{"compound": "Ga2Ir4SbAs3", "space_group": "P-4m2", "method": "ML-r²SCAN", "ρλ product along the least favorable axis [×10⁻¹⁶ Ω m²]": 30.0}
{"compound": "tetragonal Pd3SeS2", "space_group": "P42/mmc", "method": "ML-r2SCAN+rVV10", "ρλ product along the least favorable axis [×10⁻¹⁶ Ω m²]": 316}
{"compound": "orthorhombic Mg-Pd-Ga compound MgPd2Ga2", "space_group": "C222", "method": "ML-r²SCAN", "ρλ product along the least favorable axis [×10⁻¹⁶ Ω m²]": 18.4}
{"compound": "tetragonal Rh-Pd-Ag compound RhPd2Ag", "space_group": "P4/mmm", "method": "ML-r²SCAN", "ρλ product along the least favorable axis [×10⁻¹⁶ Ω m²]": 11.9}
{"compound": "tetragonal Y-Ca-Bi compound Y3Ca2Bi4", "space_group": "P4/m", "method": "ML-r2SCAN+rVV10", "ρλ product along the least favorable axis [×10⁻¹⁶ Ω m²]": 105}
{"compound": "triclinic Ti-Ta-V compound Ti2Ta4V", "space_group": "P-1", "method": "ML-r²SCAN", "ρλ product along the least favorable axis [×10⁻¹⁶ Ω m²]": 14.3}
{"compound": "Ta3Sn", "space_group": "Cmcm", "method": "ML-r²SCAN", "ρλ product along the least favorable axis [×10⁻¹⁶ Ω m²]": 22.6}
{"compound": "rhombohedral Ge2Ga3In2", "space_group": "R-3m", "method": "ML-r²SCAN", "ρλ product along the least favorable axis [×10⁻¹⁶ Ω m²]": 15.5}
{"compound": "trigonal Mn-Cu-Al compound Mn3Cu4Al2", "space_group": "P-3m1", "method": "ML-r²SCAN", "ρλ product along the least favorable axis [×10⁻¹⁶ Ω m²]": 17.5}
{"compound": "monoclinic Eu6AsSe2I3", "space_group": "C2/m", "method": "ML-r2SCAN+rVV10", "ρλ product along the least favorable axis [×10⁻¹⁶ Ω m²]": 319}
{"compound": "monoclinic Ba-Sc-Pd-Ru compound Ba4Sc6Pd5Ru3", "space_group": "P21/c", "method": "ML-r²SCAN", "ρλ product along the least favorable axis [×10⁻¹⁶ Ω m²]": 54}
{"compound": "monoclinic chromium manganese phosphide (CrMn3P4)", "space_group": "Pm", "method": "ML-r²SCAN", "ρλ product along the least favorable axis [×10⁻¹⁶ Ω m²]": 51}
{"compound": "DyIrSn", "space_group": "P63mc", "method": "ML-r²SCAN", "ρλ product along the least favorable axis [×10⁻¹⁶ Ω m²]": 21.9}
{"compound": "hexagonal Ca-Re-Ru compound CaRe8Ru47", "space_group": "P-6m2", "method": "ML-r²SCAN", "ρλ product along the least favorable axis [×10⁻¹⁶ Ω m²]": 16.9}
{"compound": "rhombohedral Ba-Mg-Ag-Zn compound BaMgAg2Zn", "space_group": "R-3m", "method": "ML-r²SCAN", "ρλ product along the least favorable axis [×10⁻¹⁶ Ω m²]": 24.1}
{"compound": "hexagonal Ba-Ag-Ga compound BaAg4Ga6", "space_group": "P-6m2", "method": "ML-r²SCAN", "ρλ product along the least favorable axis [×10⁻¹⁶ Ω m²]": 21.0}